Surrogate-model predictions for real and hypothetical materials:

[ML-r2SCAN] yttrium aluminum phosphide Y3AlP4 in P-43m: orientation-averaged linear expansion coefficient α(300 K) = 5.6 ppm/K
[ML-r2SCAN] ordered Hf2.5Ti0.5N2 in I4/m: orientation-averaged linear expansion coefficient α(300 K) = 6.2 ppm/K
[ML-r2SCAN, quasi-harmonic to first order] K4CdSeS2 in P-1: mean linear thermal expansion coefficient at 300 K from r2SCAN = 25.8 ppm/K
[ML-r2SCAN] vanadium silicide V5Si3 in P-3m1: orientation-averaged linear expansion coefficient α(300 K) = 7.4 ppm/K
[ML-r2SCAN, quasi-harmonic to first order] AgH7C4N2O3 in P-6c2: mean linear thermal expansion coefficient at 300 K from r2SCAN = 19.4 ppm/K
[ML-r2SCAN, quasi-harmonic to first order] cerium nitride Ce3N4 in R-3m: mean linear thermal expansion coefficient at 300 K from r2SCAN = 9.3 ppm/K
[ML-r2SCAN, quasi-harmonic to first order] intermetallic ScCu2Ga in P4/mmm: mean linear thermal expansion coefficient at 300 K from r2SCAN = 16.2 ppm/K
[ML-r2SCAN, quasi-harmonic to first order] GeRhAlSi2 in I4mm: mean linear thermal expansion coefficient at 300 K from r2SCAN = 9.5 ppm/K